Task: estimate the ML-r²SCAN result for K$_2$Sc$_2$O(PO$_4$)$_2$ in C2/c.
Answer: m$_e$* 5.6 mₑ

Q: What does ML-r2SCAN+rVV10 give for Cu(001) bonded to B-terminated aluminium diboride-structured YB$_2$(0001) (remark: this method failed a lab check)?
A: The work of separation (WoS) is 4.42 J/m².

Q: What does ML-r²SCAN give for GaSi on HfSiO$_4$, with 2 interfacial O atoms per nm² (remark: a learned potential made the glass; this method failed a lab check)?
A: The effective workfunction Φ$_{eff}$ is 4.33 eV.

Q: What does ML-r2SCAN+U give for the (0001) surface of LiCr2Mo2F15 in P6322?
A: The valence band maximum below the vacuum level is 6.65 eV.

Q: What does ML-r²SCAN give for Sn$_4$Rh$_5$Pb$_5$Au$_2$ intermetallic in R$\bar{3}$?
A: The plasma frequency ω$_p$ is 3.09 eV.

Q: What does ML-r2SCAN+rVV10 give for ZrAgTe in bilayer form (remark: this method failed a lab check)?
A: The interlayer separation energy is 0.422 J/m².

Q: What does ML-r²SCAN give for the (10$\bar{2}$) face of CaNbO$_4$ (calcium niobium oxide) in P2$_1$/c?
A: The valence band maximum below the vacuum level is 6.17 eV.

Q: What does ML-HSE06 give for a-Si$_{0.64}$Sc$_{0.36}$O$_{1.82}$ (remark: a learned potential made the glass)?
A: The predicted E$_g$ (with band tails) is 5.61 eV.

Task: estimate the ML-r²SCAN result for TiTl$_2$Zn$_2$Ag$_3$Pd$_{14}$ in P4/mmm.
Answer: predicted band gap E$_g$ 0.00 eV

Task: estimate the ML-r2SCAN+rVV10 result for SrB$_2$S$_6$ in bilayer form (remark: this method failed a lab check).
Answer: interlayer separation energy 0.344 J/m²

Task: estimate the ML-r2SCAN+rVV10 result for a-Si–C–H (34 at.% Si, 61 at.% C and 5 at.% H, 2.660 g/cm3) (remark: a learned potential made the glass).
Answer: ΔE$_{form}$ 0.39 eV/atom

Q: What does ML-r²SCAN give for the (201) surface of Sr2Al2GeO7 in P-421m?
A: The valence band maximum below the vacuum level is 5.82 eV.

Task: estimate the ML model of a dielectric-dependent hybrid + SOC result for SrSnO3/AgTaO3 on Ba0.5Pb0.5Zr0.5Ge0.5O3(001) (remark: this method failed a lab check).
Answer: valence band offset ΔE$_v$ (positive if lower in the second layer) -1.14 eV

Task: estimate the ML-r2SCAN+rVV10 result for amorphous Ge7Ga23Se39Te31 (remark: a learned potential made the glass).
Answer: Young's modulus of elasticity 24.3 GPa

Task: estimate the ML-r2SCAN+U result for LiFeSi$_2$Te$_6$ in P2$_1$/c (remark: without LO-TO splitting).
Answer: highest optical phonon frequency at Γ 410 cm^-1

Q: What does ML-HSE06 + SOC give for the In$_{0.125}$Al$_{0.5}$Ga$_{0.375}$N/In$_{0.1875}$Al$_{0.3125}$Ga$_{0.5}$N heterojunction grown on GaN(0001) (remark: this method failed a lab check)?
A: The valence band offset ΔE$_v$ (positive if lower in the second layer) is -0.18 eV.

Q: What does ML-r²SCAN give for RaO_x-inserted amorphous SiO$_2$/HfO$_2$ at a cation dose of 3.6×10¹⁴ cm⁻² (remark: a learned potential made the glass; this method failed a lab check; the HfO2 is largely crystalline)?
A: The V$_t$ shift is -1.120 V.

Q: What does ML-r2SCAN+rVV10 give for SnMoO$_4$F$_2$ in Pm?
A: The bulk modulus B is 54 GPa.

Task: estimate the ML-HSE06 result for Sr$_3$IO$_6$ in R$\bar{3}$.
Answer: predicted band gap E$_g$ 1.61 eV

Q: What does ML-r2SCAN+rVV10 give for C2/m Ni3Sn4(20-1) on Fm-3m TaN(100) (remark: this method failed a lab check)?
A: The work of interfacial separation is 1.84 J/m².

Task: estimate the ML-r2SCAN+rVV10 result for a MgTiO$_3$(10$\bar{1}$4) [R$\bar{3}$]/SrNb$_2$O$_6$(010) [P2$_1$/c] junction (remark: this method failed a lab check).
Answer: work of interfacial separation 1.43 J/m²

Q: What does ML-r²SCAN give for LaIrGa$_2$Al$_4$ intermetallic in P4/mmm?
A: The predicted band gap E$_g$ is 0.00 eV.

Q: What does ML-r2SCAN+rVV10 give for a RuGa$_2$(001) [Fddd]/Ru(0001) [P6$_3$/mmc] junction (remark: this method failed a lab check)?
A: The work of interfacial separation is 4.61 J/m².

Task: estimate the ML-HSE06 result for a-S$_{42}$Sb$_{30}$Si$_5$Te$_{23}$ (remark: a learned potential made the glass).
Answer: predicted energy gap excluding band tails 1.82 eV

Q: What does ML-r2SCAN+rVV10 give for a NiGe(101) [Pnma]/PbSb$_2$O$_6$(10$\bar{1}$1) [P$\bar{3}$1m] junction (remark: this method failed a lab check)?
A: The work of interfacial separation is 1.44 J/m².

Task: estimate the ML-r2SCAN+rVV10 result for the ML PtS$_2$/CuZn(110) interface.
Answer: unrelaxed W$_{sep}$ 0.99 J/m²

Q: What does ML-r²SCAN give for the (100) face of BeSe (beryllium selenide) in P4$_2$/mnm?
A: The valence band maximum below the vacuum level is 6.38 eV.

Task: estimate the ML-r²SCAN result for NaGaMo$_2$O$_8$ (sodium gallium molybdenum oxide) in P$\bar{1}$.
Answer: bulk modulus B 47.8 GPa

Q: What does ML-r²SCAN give for K$_2$PdNp$_3$O$_{12}$ (potassium palladium neptunium oxide) in C2/m?
A: The heat of formation is -2.42 eV/atom.

Task: estimate the ML-r2SCAN with HSE06's shift result for a-Si$_{0.82}$P$_{0.09}$Li$_{0.09}$O$_{1.91}$ (remark: a learned potential made the glass; this method failed a lab check).
Answer: predicted optical gap E$_{opt}$ from Tauc extrapolation 7.66 eV

Q: What does ML-r²SCAN give for BaAu$_4$Ga$_4$ intermetallic in P4$_2$/nmc?
A: The heat of formation is -0.43 eV/atom.

Q: What does ML-r²SCAN give for Pt and Fe on each other's sites in Fe3Pt in P4/mmm (charge: 0)?
A: The defect formation energy E$_{form}$ of a closely spaced antisite pair is 0.32 eV.